crystal; symmetry; case; theory; remark; (+1/0) CTL above the VBM [eV]
K2Pb(SeO4)2; R-3m, no. 166; Bi_Pb; ML-hybrid DFT (HSE06); further charges may be stable; 3.73
Ti2N2S; P-3m1, no. 164; Br_S; ML-r2SCAN with HSE06 band edges; further charges may be stable; 0.82